The (110) face of orthorhombic CsO<sub>2</sub>Tl (space group Fdd2) was studied in ML-r²SCAN, where its valence band maximum below the vacuum level equals 4.00 eV. Within ML-r²SCAN, the (0001) surface of Y7Cu3 (space group P63mc) is found to have a γ<sub>surf</sub> of 1.09 J/m^2.